In place of calculations or measurements, all entries below give a machine-learned model's estimate of what the named method would yield. Some random noise has been added.

This section concerns Ni on the Ge site neighboring Au on the Si site in zinc-blende Si0.5Ge0.5 (ordered alloy phase), whose binding energy (positive if they attract) (between neutral defects) in estimated HSE06 is about 0.5 eV.
In the case of α-Ge containing interstitial S attached to the P2V complex (remark: all defects neutral), the binding energy of the added interstitial from estimated HSE06 is 2.86 eV.
Within estimated HSE06, the association energy for neutral defects (isolated defects minus complex) for the Ta-Zn pair (Ta_i–Zn_i) in diamond-cubic Ge (Fd-3m) comes to 1.3 eV.
Property: binding energy (positive if they attract) (between neutral defects); system: the (B(Si)–Ba(Si)) defect complex in diamond cubic silicon (Fd-3m, no. 227); estimated HSE06 value: 1.1 eV.
Within estimated HSE06, the Eb (isolated defects minus complex) for neutral pair from neutral constituents for a beryllium–magnesium defect pair (Be_Ge–Mg_Ge) in germanium comes to 0.7 eV.
Within estimated HSE06, the E_bind (isolated defects minus complex) for neutral defects for Re on Si's site next to Sb on Si's site in diamond cubic Si (Fd-3m) comes to 1.4 eV.
According to estimated HSE06, the total binding energy for the Ga2PV complex in elemental silicon (remark: all defects neutral) equals 4.8 eV.
When Al on Ge's site next to interstitial Co in diamond-cubic Ge (Fd-3m) is treated with estimated HSE06, the binding energy (positive if they attract) (between neutral defects) is about 1.5 eV.
In the case of one vanadium atom in an interstitial position attached to a monovacancy with four Sb substituted in its first shell in diamond-cubic germanium (#227), the interstitial binding energy (relative to the existing neutral cluster and a distant neutral interstitial, positive if bound) from estimated HSE06 is 1.61 eV.
Note that the estimated HSE06 interstitial binding energy (relative to the existing neutral cluster and a distant neutral interstitial, positive if bound) for diamond cubic Si (Fd-3m) containing an interstitial Au atom attached to a cluster of three Te substituted next to a vacancy is 2.6 eV.
Applied to the H_i-Cr_i complex in Si-I, estimated HSE06 gives the binding energy (neutral defects, energy released on pairing) as 1.38 eV.
For an interstitial Nb atom attached to a vacancy with four Be on neighbouring lattice sites in diamond-cubic Ge (Fd-3m), the estimated HSE06 interstitial trapping energy (energy before capture minus energy after, neutral charge states throughout) is 2.75 eV.
Our estimated HSE06 estimate of the interstitial trapping energy (energy before capture minus energy after, neutral charge states throughout) for interstitial Zn held at a vacancy decorated with two Te on adjacent substitutional sites in diamond-cubic Ge (Fd-3m) is 3.2 eV.
When a complex of Mo in an interstitial position and Zr in an interstitial position in diamond-cubic Ge is treated with estimated HSE06, the binding energy of the complex (neutral pair from neutral constituents, positive means attraction) is 1.5 eV.
Next is a single TeAl3V defect in diamond cubic Si (Fd-3m), where estimated HSE06 puts the vacancy-dopant cluster binding energy (amount by which the neutral cluster lies below all its isolated neutral parts) at about 6.0 eV.
